Surrogate-model predictions

SrSe(100) grown on Sr2Ge(100) by ML-estimated r²SCAN+rVV10 → work per unit area to separate the interface into two free surfaces 0.66 J m⁻²
Hf5Si3(10-10) grown on ZnSiAs2(110) by ML-estimated r²SCAN+rVV10 (remark: this method failed a lab check: work of separation) → work per unit area to separate the interface into two free surfaces 2.73 J m⁻²
SrPd2(100) grown on TiGa3(001) by ML-estimated r²SCAN+rVV10 → work per unit area to separate the interface into two free surfaces 2.86 J m⁻²
Ir(111) grown on FePt(001) by ML-estimated r²SCAN+rVV10 → work per unit area to separate the interface into two free surfaces 5.51 J m⁻²
MnPt(101) grown on AgScO2(0001) by ML-estimated r²SCAN+rVV10 (remark: this method failed a lab check: work of separation) → work per unit area to separate the interface into two free surfaces 1.77 J m⁻²
HoTl(110) grown on Lu2WO6(100) by ML-estimated r²SCAN+rVV10 (remark: this method failed a lab check: work of separation) → work per unit area to separate the interface into two free surfaces 1.96 J m⁻²
Rb2Se(110) grown on ilmenite-type CaSnO3(10-14) by ML-estimated r²SCAN+rVV10 → work per unit area to separate the interface into two free surfaces 0.89 J m⁻²
P6/mmm YSi2(10-11) on Fm-3m Al(111) by ML-estimated r²SCAN+rVV10 → work per unit area to separate the interface into two free surfaces 1.42 J m⁻²